A fitted model's guesses for materials that may not exist (not simulated directly)

ML-r2SCAN meta-GGA gives Cu4Mo3 [P6/mmm, No. 191] an elastic constant (C13) of 122 GPa.